Values estimated by a neural network for known or invented materials

At the ML-r²SCAN+U and HSE06 level, Na2NiSi4O10 (No. 2) shows an electronic permittivity of 2.4.
At the ML-DFT-r2SCAN level, a neutral Hf vacancy in Hf3GaC2 (P63/mmc) (Hf-rich) shows a defect formation energy of 5.7 eV.